These calculated values have been blurred a little, so none is exact

A nearest-neighbor pair of an O vacancy and a vacancy on the O site in monoclinic HfO2 was studied in approximate HSE06, where its binding energy at E_F = the host's own trapped hole's level equals -1.2 eV.